Estimated by a model fitted to DFT

| compound | method | remark | work of separation [J m⁻²] |
|---|---|---|---|
| face-centered cubic Ag(100) on a cubic NaBr(100) substrate | ML-estimated r2SCAN+rVV10 | this method failed a lab check: work of separation | 0.4 |
| F-43m GaAs(111)B on P-3m1 AgScSe2(0001) | ML-estimated r2SCAN+rVV10 | - | 1.3 |
| cubic AuZn(110) on a hexagonal Ti(10-11) substrate | ML-estimated r2SCAN+rVV10 | - | 3.5 |
| Cr(110)/BaO-terminated cubic perovskite-structured BaTiO3(001) interface | ML-estimated r2SCAN+rVV10 | this method failed a lab check: a work of adhesion's change between two substrates | 0.9 |
| Pm-3m LaCd(111) on P42/mnm MgF2(101) | ML-estimated r2SCAN+rVV10 | this method failed a lab check: work of separation | 0.8 |
| orthorhombic Ru5Si3(100) on a hexagonal Hf(0001) substrate | ML-estimated r2SCAN+rVV10 | - | 5.2 |
| monoclinic LuNbO4(010) on a trigonal MgI2(0001) substrate | ML-estimated r2SCAN+rVV10 | - | 0.3 |
| hexagonal BaAg5(10-10) on a tetragonal NbRu(101) substrate | ML-estimated r2SCAN+rVV10 | - | 2.7 |
| Pm-3n Nb3Ge(111) on P63/mmc Dy(0001) | ML-estimated r2SCAN+rVV10 | - | 3.1 |
| D03 LaMg3(111) on a cubic MgAg(110) substrate | ML-estimated r2SCAN+rVV10 | - | 1.8 |
| bcc Cs(110) on a tetragonal LaOBr(001) substrate | ML-estimated r2SCAN+rVV10 | this method failed a lab check: work of separation | 0.4 |
| Pna21 CdP2(100) on Cmc21 Zn2PN3(100) | ML-estimated r2SCAN+rVV10 | - | 1 |
| hexagonal WN(10-10) on a cubic RuSi(100) substrate | ML-estimated r2SCAN+rVV10 | this method failed a lab check: work of separation | 2.6 |
| L12 ScRh3(111) on a CrVO4-type InVO4(010) substrate | ML-estimated r2SCAN+rVV10 | this method failed a lab check: work of separation | 2.1 |
| orthorhombic Zn2SnO4(010) [spinel (110)] on a monoclinic BaBiO3(10-1) substrate | ML-estimated r2SCAN+rVV10 | - | 1.6 |
| P63/mcm Ti5Si3(0001) on P-3m1 MgCl2(0001) | ML-estimated r2SCAN+rVV10 | this method failed a lab check: work of separation | 0.5 |
| trigonal MgCl2(0001) on a tetragonal CsAgO(110) substrate | ML-estimated r2SCAN+rVV10 | - | 0.2 |
| hexagonal LaZn5(10-10) on a tetragonal NbPd3(001) substrate | ML-estimated r2SCAN+rVV10 | - | 3.4 |
| Cu3Au-type NbIr3(100) on a tetragonal PdHg(101) substrate | ML-estimated r2SCAN+rVV10 | - | 3.5 |
| orthorhombic ZrGe2(001) on a cubic Cs2TeBr6(100) substrate | ML-estimated r2SCAN+rVV10 | this method failed a lab check: work of separation | 0.4 |
| TiSi2(111) [Fddd] on a monoclinic Ag2SiS3(001) substrate | ML-estimated r2SCAN+rVV10 | this method failed a lab check: work of separation | 0.7 |
| hexagonal MoP(10-10) on a cubic Lu2Ti2O7(100) substrate | ML-estimated r2SCAN+rVV10 | this method failed a lab check: work of separation | 1.1 |
| cubic YZn(100) on an orthorhombic BaI2(100) substrate | ML-estimated r2SCAN+rVV10 | this method failed a lab check: work of separation | 0.7 |
| Al(001)/Hf-terminated orthorhombic perovskite-structured SrHfO3(101) interface | ML-estimated r2SCAN+rVV10 | this method failed a lab check: a work of adhesion's change between two substrates | 1.5 |
| orthorhombic Ag2GeS3(010) on a trigonal Pr2O3(0001) substrate | ML-estimated r2SCAN+rVV10 | - | 1.1 |
| Fm-3m ScS(100) on I4/mcm Ta2B(211) | ML-estimated r2SCAN+rVV10 | - | 2.2 |
| tetragonal Nb3Si2(100) on a cubic Ta3Al2C(100) substrate | ML-estimated r2SCAN+rVV10 | - | 5.4 |
| tetragonal AgInSe2(110) on a cubic BaSnO3(110) substrate | ML-estimated r2SCAN+rVV10 | - | 1.2 |
| Pnma Co2Si(100) on C2/c ZrMo2O8(20-1) | ML-estimated r2SCAN+rVV10 | this method failed a lab check: work of separation | 1.9 |
| hexagonal Ta2GaC(0001) on a cubic TaN(100) substrate | ML-estimated r2SCAN+rVV10 | - | 4 |
| C49 HfGe2(010) on an orthorhombic Ca2Si(001) substrate | ML-estimated r2SCAN+rVV10 | this method failed a lab check: work of separation | 1.6 |
| orthorhombic Pd3S(110) on an orthorhombic Rb2ZnCl4(010) substrate | ML-estimated r2SCAN+rVV10 | this method failed a lab check: work of separation | 0.6 |